Estimates for ideal, clean interfaces

{"compound": "P63/mmc ZrNi3(10-10) on P6/mmm LaCu2(10-11)", "method": "ML-estimated r2SCAN+rVV10", "interface separation energy [J m⁻²]": 3.24}
{"compound": "tetragonal V5Si3(101)/rhombohedral GaF3(01-12) interface", "method": "ML-estimated r2SCAN+rVV10", "remark": "this method failed a lab check: work of separation", "interface separation energy [J m⁻²]": 1.62}
{"compound": "P213 CoSi(100) on Cmcm Pd3S(110)", "method": "ML-estimated r2SCAN+rVV10", "interface separation energy [J m⁻²]": 3.32}
{"compound": "hexagonal YCo5(0001)/cubic TiN(100) interface", "method": "ML-estimated r2SCAN+rVV10", "interface separation energy [J m⁻²]": 2.74}
{"compound": "I4/mcm Cr5B3(001) on F-43m BeSe(110)", "method": "ML-estimated r2SCAN+rVV10", "remark": "this method failed a lab check: work of separation", "interface separation energy [J m⁻²]": 2.58}
{"compound": "hexagonal NiAs(10-10)/hexagonal SrPd5(11-21) interface", "method": "ML-estimated r2SCAN+rVV10", "interface separation energy [J m⁻²]": 2.62}
{"compound": "tetragonal ZrH2(101)/orthorhombic InVO4(011) interface", "method": "ML-estimated r2SCAN+rVV10", "remark": "this method failed a lab check: work of separation", "interface separation energy [J m⁻²]": 2.01}
{"compound": "cubic NiSi2(110)/cubic NaCl(100) interface", "method": "ML-estimated r2SCAN+rVV10", "remark": "this method failed a lab check: work of separation", "interface separation energy [J m⁻²]": 0.27}
{"compound": "cubic PtSn2(110)/orthorhombic La3TaO7(001) interface", "method": "ML-estimated r2SCAN+rVV10", "remark": "this method failed a lab check: work of separation", "interface separation energy [J m⁻²]": 0.77}
{"compound": "trigonal SrZn2As2(0001)/tetragonal HfO2(101) interface", "method": "ML-estimated r2SCAN+rVV10", "interface separation energy [J m⁻²]": 0.79}
{"compound": "AgMg(110)/PbWO4(001) stack", "method": "ML-estimated r2SCAN+rVV10", "remark": "this method failed a lab check: a work of adhesion's change between two substrates", "work of interfacial separation per unit area [J m⁻²]": 0.88}
{"compound": "tetragonal BaNb7O9(001)/orthorhombic BaZnF4(010) interface", "method": "ML-estimated r2SCAN+rVV10", "remark": "this method failed a lab check: work of separation", "interface separation energy [J m⁻²]": 0.99}
{"compound": "I4/mmm ZrH2(101) on F-43m DyNiSb(110)", "method": "ML-estimated r2SCAN+rVV10", "remark": "this method failed a lab check: work of separation", "interface separation energy [J m⁻²]": 1.82}
{"compound": "trigonal ZrTe2(0001)/rhombohedral RbDyO2(0001) interface", "method": "ML-estimated r2SCAN+rVV10", "remark": "this method failed a lab check: work of separation", "interface separation energy [J m⁻²]": 0.36}
{"compound": "Fm-3m HfC(100) on I4/mmm TiGa3(001)", "method": "ML-estimated r2SCAN+rVV10", "interface separation energy [J m⁻²]": 2.4}
{"compound": "cubic PrMg(110)/hexagonal InN(11-20) interface", "method": "ML-estimated r2SCAN+rVV10", "remark": "this method failed a lab check: work of separation", "interface separation energy [J m⁻²]": 2.44}